Learned estimates of DFT results for real and hypothetical materials:

We ran ML-DFT-HSE06 on orthorhombic MgHg2S3 (Imm2) and found that its estimated band gap is 1.57 eV.
When tetragonal CaAu4Bi4 (110) (I4/m) is calculated with ML-DFT-r2SCAN, the work function is 4.01 eV.